NaMgBr2Cl (space group P-1) by ML-r2SCAN and r2SCAN+rVV10 => high-frequency dielectric constant 2.9
Y6HfMg3Zr2O18 (space group Pbcm) by ML-hybrid DFT (HSE06) => high-frequency dielectric constant 3.8
Cu4Ti3O10 (space group P2221) by ML-DFT (r2SCAN) => high-frequency dielectric constant 6.9
CsK2Zn9P3N4 (space group P1) by ML-DFT (r2SCAN) => optical dielectric constant calculated with r2SCAN 7.3